Learned estimates of DFT results for possibly hypothetical materials:

crystal & space group & case & theory & remark & E$_{vac}$ − E$_{VBM}$ [eV] \\
\hline
CaSbO$_{2}$N & Pmc2$_{1}$ & (010) facet & ML-DFT (r2SCAN) & - & 5.48 \\
Tl2Ce2Ti3O10 & Cmce & (010) surface & ML-DFT (r2SCAN) & - & 2.80 \\
As2H6N4S2 & C2/c & (001) surface & ML-r2SCAN+rVV10 & - & 5.51 \\
CaY$_{4}$ReZn$_{2}$AlH$_{24}$ & R3m & (11$\bar{2}$0) facet & ML-DFT (r2SCAN) & - & 4.24 \\
RbFeP$_{3}$O$_{9}$ & P1 & (13$\bar{4}$) facet & ML-r2SCAN+U+rVV10 & - & 5.22 \\
CdSe & F$\bar{4}$3m & (110) facet & ML-r2SCAN+rVV10 & - & 5.95 \\
Ca$_{2}$MgN$_{2}$ & P2$_{1}$/c & (100) facet & ML-DFT (r2SCAN) & - & 2.43 \\
Li$_{2}$Zn$_{4}$SiP$_{2}$ & I4/mmm & (001) facet & ML-DFT (r2SCAN) & - & 3.37 \\
Li$_{6}$NIBr$_{2}$ & C2/m & (10$\bar{1}$) facet & ML-DFT (r2SCAN) & - & 4.48 \\
ThCdNb$_{2}$O$_{8}$ & I$\bar{4}$m2 & (100) facet & ML-r2SCAN+U & - & 7.38 \\
Nb$_{2}$Fe$_{2}$BiSb & Pm & (111) facet & ML-DFT (r2SCAN) & - & 4.14 \\
HfAs$_{2}$O$_{7}$ & P2$_{1}$ & (101) facet & ML-DFT (r2SCAN) & - & 8.15 \\
Cs$_{2}$Se & Fm$\bar{3}$m & (111) facet & ML-r2SCAN+rVV10 & - & 2.74 \\
MgBe2Se3 & Fdd2 & (010) surface & ML-r2SCAN+rVV10 & - & 6.32 \\
double perovskite Sr$_{2}$EuRuO$_{6}$ & - & (10$\bar{2}$) facet & ML-DFT (r2SCAN) & - & 3.85 \\
ordered LiSrSb$_{0.75}$As$_{0.25}$ & Pm & (001) facet & ML-DFT (r2SCAN) & - & 2.72 \\
CaSb$_{2}$O$_{6}$ & P4$_{2}$/mnm & (100) facet & ML-r2SCAN+rVV10 & - & 7.87 \\
K$_{9}$Ba$_{3}$La$_{2}$Cu$_{27}$S$_{24}$ & R3 & (01$\bar{1}$2) facet & ML-DFT (r2SCAN) & - & 3.60 \\
CsNa$_{3}$TiO$_{4}$ & P$\bar{1}$ & (001) facet & ML-DFT (r2SCAN) & - & 3.82 \\
BeMgGe$_{2}$P$_{4}$ & I$\bar{4}$ & (100) facet & ML-DFT (r2SCAN) & - & 5.12 \\
DySF & P4/nmm & (001) facet & ML-r2SCAN+rVV10 & 4f levels left out & 6.94 \\
LiInGe$_{2}$As$_{4}$ & Pc & (010) facet & ML-DFT (r2SCAN) & - & 5.06 \\
Ba$_{5}$Nb$_{4}$O$_{15}$ & P6$_{3}$ & (0001) facet & ML-r2SCAN+rVV10 & - & 4.98 \\
InHf$_{2}$O$_{4}$N & Cmcm & (110) facet & ML-DFT (r2SCAN) & - & 5.92 \\